Neural-network predictions for materials that may not exist.

ML-r2SCAN+rVV10 run on Cu3Au(111) on NaTaO3(010) (orthorhombic perovskite structure) finished: interfacial distance = 2.23 Å
ML-r2SCAN+rVV10 run on Sn(100) bonded to wolframite-structured InTaO4(010) finished: interfacial distance = 2.30 Å
ML-r2SCAN+rVV10 run on Pt(001) on TiAl-ended Ti3AlC(001) (antiperovskite structure) finished: interfacial distance = 1.87 Å
ML-r2SCAN+rVV10 run on Al(111) bonded to rock salt-structured TiC(110) finished: interfacial distance = 1.76 Å